compound & method & remark & mean coordination number \\
\hline
amorphous Sb37Ge26S37 & ML-r2SCAN+rVV10 & a learned potential made the glass & 2.9 \\
glassy Te$_{31}$Ge$_{29}$In$_{22}$As$_{18}$ & ML-r2SCAN+rVV10 & a learned potential made the glass & 3.4 \\
amorphous Ga51Se49 & ML-r2SCAN+rVV10 & a learned potential made the glass & 3.5 \\
glassy S$_{40}$Zr$_{31}$As$_{29}$ & ML-r2SCAN+rVV10 & a learned potential made the glass & 4.9 \\
amorphous Fe74Y12Al7Co7 & ML-DFT (r2SCAN) & a learned potential made the glass & 12.3 \\
glassy Sn$_{52}$Se$_{48}$ & ML-r2SCAN+rVV10 & a learned potential made the glass & 3.1 \\
glassy Te$_{91}$As$_{9}$ & ML-r2SCAN+rVV10 & a learned potential made the glass & 2.3 \\
glassy In$_{63}$Ge$_{23}$S$_{14}$ & ML-r2SCAN+rVV10 & a learned potential made the glass & 4.7 \\